Machine-learning estimates for known or invented materials

The (001) surface of SeO2 (space group P212121) was studied in ML-r2SCAN+D4, where its surface energy per unit area equals 0.3 J m⁻².